Estimated by a model fitted to DFT

Formula  Case  Functional  Remark  Transition level above valence band (0/-1) [eV]
polar orthorhombic HfO2  single Ta atom replacing Hf and P at a site normally held by Hf side by side  ML-HSE06  shallow levels aren't counted  4.8